Rough figures, taken from calculations and perturbed at random

formula & symmetry & system & method & remark & result \\
\hline
ZnSe & - & arsenic hopping between interstitial positions, q = -1 & approximate r2SCAN & In r2SCAN, at the highest saddle, a mostly filled level lies 0.18 eV above the host's conduction edge, so with that method's gap the defect may not hold this charge there & three-dimensional migration energy 0.66 eV \\
bulk 2H-WS$_2$ & No. 194 & sodium hopping between interstitial positions, q = +1 & approximate HSE06 & r2SCAN's barrier changed by -0.16 eV from the smaller supercell to the larger, so it may not be converged in the cell's size & E$_{mig}$ within the (0 0 1) plane 1.21 eV \\
monoclinic ZrO$_2$ & No. 14 & palladium hopping between interstitial positions, q = +2 & approximate r2SCAN & - & E$_{mig}$ within the (1 0 0) plane 2.98 eV \\
Ge & - & chromium hopping between interstitial positions, q = +1, unpaired electrons: 5 & approximate r2SCAN & - & three-dimensional migration energy 0.98 eV \\